{"formula": "C12H9CuO6", "sg": "Pmc21", "xc": "ML-r²SCAN+rVV10 shifted to the HSE06 gap", "refractive index at long wavelengths": 1.80}
{"formula": "TlSbO2", "sg": "C2/c", "xc": "ML-DD-r²SCANH with spin-orbit coupling", "excess of the least direct gap over the band gap by DD-r2SCANH [eV]": 0.637}